{"compound": "KSbO3/KTa0.5Nb0.5O3 heterostructure on a (001) Sr0.5Ca0.5TiO3 substrate", "method": "an ML model of a dielectric-dependent hybrid+SOC", "remark": "this method failed a lab check", "CBM of KTa0.5Nb0.5O3 relative to KSbO3 [eV]": 2.1}
{"compound": "β-Ga2O3/β-Al1.25Ga0.75O3 heterostructure on a (−201) β-Ga2O3 substrate", "method": "an ML model of a dielectric-dependent hybrid+SOC", "remark": "this method failed a lab check", "CBM of β-Al1.25Ga0.75O3 relative to β-Ga2O3 [eV]": 1.0}